To the reader: each result here is what a machine-learned model estimates the named functional would give, not a calculation or measurement. Some random noise has been added.

The surrogate HSE06 result for the neutral-pair binding energy of a substitutional Ge atom as a nearest neighbour of Cl substituting for Si in silicon is 0.2 eV.
With surrogate HSE06, the neutral-state binding energy for Pd substituting for Si in the first coordination shell of the La-on-Si substitution in SiGe (F-43m) is 1.64 eV.
Estimated defect-defect binding energy for a complex of an interstitial B atom and Na at an interstitial site at nearest-neighbour separation in SiGe (remark: all defects neutral) (surrogate HSE06): 1.4 eV.
With surrogate HSE06, the neutral-pair binding energy (positive when the pair is more stable than its separate neutral parts) for the 1NN complex of a single Co atom replacing Zn with a single Fe atom replacing Zn in zinc-blende ZnTe is 1.2 eV.
In the case of the Co interstitial at the junction of CaSi and SiGe(001) (remark: an idealized interface), the segregation energy (final minus initial energy as the dopant leaves the semiconductor interior for the best interface site) from surrogate r2SCAN is -1.3 eV.
The entry for one O atom in an interstitial position placed at the amorphous HfO2-on-Ge(001) interface (remark: an idealized interface; a learned potential made the glass) records the surrogate r2SCAN dopant segregation energy as -0.8 eV.
For Ti-ended Mn5Si3-type Ti5Si3(10-11) covered first with an amount of F equivalent to 1/2 ML and then with Pb(111) (remark: this method has passed no lab check, and failed one on pairs that react), the relaxed work of adhesion expected from surrogate r2SCAN+rVV10 is 0.6 J/m².
According to surrogate HSE06, the neutral binding energy (referenced to the two isolated neutral defects, positive if pairing is favoured) for the nearest-neighbour configuration of the Ti_Si substitutional defect and substitutional Cu in Si equals 1.3 eV.
The predicted work of separation for Ag(001) on CaF2(111) (fluorite structure) with 5.6 atoms of Cl per square nanometre trapped beneath the film (remark: not checked against measurements), using surrogate r2SCAN, is 0.1 J/m².
Surrogate HSE06 pairing energy (isolated neutral defects minus neutral pair, positive if bound) for a single Sc interstitial directly beside the Se-on-O substitution in Hf0.5Zr0.5O2 in hafnia's polar orthorhombic form, with Hf and Zr in alternate (001) planes: 0.27 eV.
For CuZn(110) bonded to Sr2TiO4(001) (K2NiF4 structure) with O at 2/3 monolayer coverage in between (remark: not checked against measurements), the surrogate r2SCAN relaxed work of adhesion is 0.7 J/m².
For the nearest-neighbour pair of the Ca_Si substitutional defect and the Zr_Si substitutional defect in silicon, the pair binding energy (energy of the isolated neutral defects minus that of the neutral pair) at the surrogate HSE06 level of theory is 2.7 eV.
Result for the Mo interstitial captured by a vacant lattice site in Si (Fd-3m) (remark: all defects neutral), surrogate HSE06 level, pair binding energy: about 3.20 eV.
Surrogate r2SCAN+rVV10 | an interface holding 9.7 H atoms per square nanometre between Re(0001) and MgWO4(-111) (wolframite structure) (remark: this method failed a lab check: a work of adhesion's change between two substrates) | interfacial work of separation (both surfaces relaxed, impurity retained by the one that binds it more strongly) | about 0.6 J/m2
The surrogate HSE06 number for the pair stabilization energy (energy saved by combining two neutral defects into a neutral complex) of a defect pair in ZnSe with the Si_Se substitutional defect next to interstitial Ni is 3.2 eV.
